Approximate values from a learned model for known or invented materials

ML-r²SCAN+rVV10 with HSE06 band edges run on P21/m HfS3(001) on Imma BaPbO3(100) finished: valence offset (film less substrate) = 0.2 eV